Estimates for ideal, clean interfaces

surrogate r²SCAN+rVV10 run on cubic YH2 (110) on cubic NbRuSb (110) (remark: this method failed a lab check: work of separation) finished: ideal work of separation (W_sep) = 2.13 J/m^2
surrogate r²SCAN+rVV10 run on hexagonal Cr2AlC (0001) on cubic Ca3BiN (110) (remark: this method failed a lab check: work of separation) finished: ideal work of separation (W_sep) = 1.18 J/m^2
surrogate r²SCAN+rVV10 run on cubic LaH2 (111) on orthorhombic Mo2C (101) finished: ideal work of separation (W_sep) = 2.56 J/m^2
surrogate r²SCAN+rVV10 run on orthorhombic YGe3 (001) on orthorhombic Ag3Sn (100) finished: ideal work of separation (W_sep) = 1.44 J/m^2
surrogate r²SCAN+rVV10 run on P-31c Ti3O(0001) on Fm-3m LiCl(100) (remark: this method failed a lab check: work of separation) finished: ideal work of separation (W_sep) = 0.69 J/m^2
surrogate r²SCAN+rVV10 run on tetragonal Sn (101) on rhombohedral As (0001) finished: ideal work of separation (W_sep) = 0.53 J/m^2
surrogate r²SCAN+rVV10 run on Cmce Ga(100) on Pm-3m TiRe(110) finished: ideal work of separation (W_sep) = 3.69 J/m^2
surrogate r²SCAN+rVV10 run on orthorhombic Ir2Si (001) on cubic LaNi2 (100) finished: ideal work of separation (W_sep) = 3.51 J/m^2
surrogate r²SCAN+rVV10 run on cubic K2O (110) on zinc-blende ZnTe (110) finished: ideal work of separation (W_sep) = 1.09 J/m^2
surrogate r²SCAN+rVV10 run on β-W (110) on cubic GaAs (110) (remark: this method failed a lab check: work of separation) finished: ideal work of separation (W_sep) = 2.68 J/m^2
surrogate r²SCAN+rVV10 run on Pmc21 AlInN2(100) [wurtzite (11-20)] on I-42d CuBSe2(101) finished: ideal work of separation (W_sep) = 1.42 J/m^2
surrogate r²SCAN+rVV10 run on B2 HoRh (100) on cubic MgSe2 (100) (remark: this method failed a lab check: work of separation) finished: ideal work of separation (W_sep) = 2.89 J/m^2
surrogate r²SCAN+rVV10 run on orthorhombic Ca2SnO4 (111) on rhombohedral SrCN2 (01-12) finished: ideal work of separation (W_sep) = 0.85 J/m^2
surrogate r²SCAN+rVV10 run on cubic ErSb (100) on cubic Nb3Al2C (100) finished: ideal work of separation (W_sep) = 2.1 J/m^2
surrogate r²SCAN+rVV10 run on Fm-3m Pd(100) on Pnma LaInO3(100) (remark: this method failed a lab check: work of separation) finished: ideal work of separation (W_sep) = 1.75 J/m^2
surrogate r²SCAN+rVV10 run on rhombohedral LiPb (11-20) on rhombohedral Bi4Te3 (10-11) (remark: this method failed a lab check: work of separation) finished: ideal work of separation (W_sep) = 0.72 J/m^2